Estimated by a model fitted to DFT

Sr(10-11) on Ta2Si(101) | ML-estimated r2SCAN+rVV10 | work of separation: 1.85 J/m²
Ca(111) on Y2Si2O7(010) | ML-estimated r2SCAN+rVV10 (remark: this method failed a lab check: work of separation) | work of separation: 1.15 J/m²
P-6m2 ZrTe(10-10) on I4/mcm Ir3Si(101) | ML-estimated r2SCAN+rVV10 | work of separation: 1.71 J/m²
Os(0001) on ScPd3(111) | ML-estimated r2SCAN+rVV10 | work of separation: 4.73 J/m²
Ta2B(001) on orthorhombic BaTiO3(100) | ML-estimated r2SCAN+rVV10 (remark: this method failed a lab check: work of separation) | work of separation: 3.32 J/m²
tetragonal MoO2(001) on TmAu(100) | ML-estimated r2SCAN+rVV10 | work of separation: 3.7 J/m²
ThTe(110) on CaCd2P2(0001) | ML-estimated r2SCAN+rVV10 (remark: this method failed a lab check: work of separation) | work of separation: 1.25 J/m²
Pbam Ti9Se2(100) on Pm-3m YZn(110) | ML-estimated r2SCAN+rVV10 | work of separation: 2.76 J/m²